Every entry in this file is a machine-learned estimate of what the listed functional would return, not a calculated or measured result. Some random noise has been added.

The ML-HSE06 prediction for the incremental interstitial binding energy of the defect in Ge (Fd-3m) made by adding a single N interstitial to a vacancy with one P on neighbouring lattice sites (remark: all defects neutral) is 3.33 eV.
With exchange and correlation described by ML-HSE06, the incremental binding energy (separate cluster and interstitial minus the combined complex, all neutral) for the complex formed when one Pt atom in an interstitial position joins a single N3V defect in germanium is about 1.8 eV.
We report the ML-HSE06 neutral-pair binding energy (positive when the pair is more stable than its separate neutral parts) for a pair of adjacent defects in SiGe comprising La at a site normally held by Ge and the P-on-Si substitution as about 2.28 eV.
The ML-HSE06 result for the pairing energy (isolated neutral defects minus neutral pair, positive if bound) of substitutional Fe directly beside an interstitial F atom in silicon is 1.06 eV.
Estimated defect binding energy (pair and separate parts all uncharged, positive means bound) for the 1NN complex of Cl on a host lattice site with Mn on a host lattice site in Ge (ML-HSE06): 1.3 eV.
The ML-HSE06 defect-defect binding energy for the Pd_Ge substitutional defect directly beside Co at an interstitial site in SiGe (F-43m) (remark: all defects neutral) is about 1.6 eV.
The pair binding energy (neutral charge states, negative if unbound) for the first-neighbour pair formed by a substitutional Sb atom and the Br-on-Si substitution in silicon, according to ML-HSE06, is 0.8 eV.
We report the ML-HSE06 defect-pair binding energy (all species neutral, positive for attraction) for a complex of Co substituting for Si and one Sb atom in place of a host Si atom at nearest-neighbour separation in Si as 1.6 eV.
Question: For a single Ru interstitial paired with a single Si vacancy at nearest-neighbour distance in Si (Fd-3m), what is the association energy (energy released on pairing, with all species neutral) in ML-HSE06? Answer: 3.9 eV.
